Estimates, from a fitted model

For each compound: ML-estimated high-frequency dielectric constant; ML-estimated bulk modulus [gigapascals]; ML-estimated mean atomic volume [Å³]; ML-estimated highest phonon frequency [wavenumbers]; ML-estimated temperature of fusion [K]
Sr₄Li₂MgP₂O₃, 5.3, 64, 18.37, 511, 1641
In₀.₂Sn₀.₈Te, 37.7, 37, 31.6, 59.7, 931
Tb₃Gd₃Si₂O₁₃, 3.74, 140, 13.06, 906, 2254
As21Zn25, 15.2, 66, 20.0, 256, 1072
Cd₀.₉₃Zn₀.₀₇O, 5.2, 150, 12.95, 395, 1513
Na₃Al₃Sb₄, 9.9, 31, 27.4, 317, 1020
W₀.₃Mo₀.₇N₂, 11.1, 200, 11.29, 1049, 1717
NaGeBiO₅, 3.77, 80, 13.21, 811, 1267
Al₃HN₄Sr, 4.24, 120, 11.53, 1631, 1793
NdVMnO₆, 4.94, 120, 12.51, 839, 1699
SbH₅, 3.63, 5.2, 15.26, 2329, 172
Al₀.₆In₀.₄As, 9.4, 70, 24.6, 368, 1402
In0.37Ga0.63N, 5.6, 160, 12.82, 698, 1864
AgI₀.₆Cl₀.₄, 4.40, 30, 28.4, 162, 663
Ga₁.₉₁Sn₀.₀₉O₃, 3.59, 180, 10.65, 783, 1859
Eu₃SiO₅, 4.23, 100, 14.73, 705, 2024